Task: estimate the ML-r2SCAN with HSE06 band edges result for a TiIr$_{3}$/AlN(000-1) stack (remark: this method failed a lab check).
Answer: n-SBH 2.7 eV

Q: What does ML-r2SCAN with HSE06 band edges give for La2Sn5 on Ga2AsSb(001) (remark: this method failed a lab check)?
A: The n-SBH is -0.1 eV.

Task: estimate the ML-r2SCAN with HSE06 band edges result for a BeCo/6H-SiC(0001) stack (remark: this method failed a lab check).
Answer: n-SBH 0.9 eV

Q: What does ML-r2SCAN with HSE06 band edges give for a ZrNi/AlGaN$_{2}$(0001) stack (remark: this method failed a lab check)?
A: The n-SBH is 1.1 eV.

Q: What does ML-r2SCAN with HSE06 band edges give for a ZrGa$_{2}$/AlN(10-10) stack (remark: this method failed a lab check)?
A: The n-SBH is 2.4 eV.

Q: What does ML-r2SCAN with HSE06 band edges give for an YRh/InGaP$_{2}$(001) stack (remark: this method failed a lab check)?
A: The n-SBH is 0.5 eV.

Q: What does ML-r2SCAN with HSE06 band edges give for a Lu$_{5}$Si$_{3}$/Si(100) stack, with interfacial H (remark: this method failed a lab check)?
A: The n-SBH is 0.2 eV.

Q: What does ML-r2SCAN with HSE06 band edges give for Ir2P on InP(001) (remark: this method failed a lab check)?
A: The n-SBH is 0.3 eV.

Task: estimate the ML-r2SCAN with HSE06 band edges result for a PtSb/Ge(111) stack (remark: this method failed a lab check).
Answer: n-SBH 0.7 eV

Q: What does ML-r2SCAN with HSE06 band edges give for a PdAs$_{2}$/ZnSe(110) stack (remark: this method failed a lab check)?
A: The n-SBH is 1.3 eV.

Q: What does ML-r2SCAN with HSE06 band edges give for a HfRu/ZnS(110) stack (remark: this method failed a lab check)?
A: The n-SBH is 1.0 eV.

Task: estimate the ML-r2SCAN with HSE06 band edges result for an YPd$_{3}$/CdSe(0001) stack (remark: this method failed a lab check).
Answer: n-SBH -0.4 eV

Task: estimate the ML-r2SCAN with HSE06 band edges result for a Ti$_{5}$Ge$_{3}$/AlGaN$_{2}$(000-1) stack (remark: this method failed a lab check).
Answer: n-SBH 1.8 eV

Task: estimate the ML-r2SCAN with HSE06 band edges result for Pd3Sn on O-terminated diamond(111) (remark: this method failed a lab check).
Answer: n-SBH 4.0 eV

Q: What does ML-r2SCAN with HSE06 band edges give for Ta2Ni on ZnO(000-1) (remark: this method failed a lab check)?
A: The n-SBH is 0.1 eV.

Q: What does ML-r2SCAN with HSE06 band edges give for an Y$_{2}$Au/Cd$_{2}$SeTe(001) stack (remark: this method failed a lab check)?
A: The n-SBH is -0.3 eV.